# Predictions of a model fitted to DFT for real and hypothetical materials (not simulated directly)

[an ML model of a dielectric-dependent hybrid + spin-orbit coupling] Ba₀.₅Sr₀.₅Hf₀.₅Sn₀.₅O₃/LaScO₃ heterojunction on KTaO₃(001) (remark: this method failed a lab check): hole barrier from the first layer into the second = -0.7 eV
[ML-r²SCAN] (112) B₂GdOs₂ surface (space group Fddd): work function = 4.3 eV
[ML-r²SCAN] BeSeO₄·H₂O (space group C2/c): hole mass = 5 m_e
[ML-r2SCAN+rVV10] rhombohedral RbTbSe₂ (0001)/cubic SrTiO₃ (110) (remark: this method failed a lab check): work of separation = 0.3 J/m²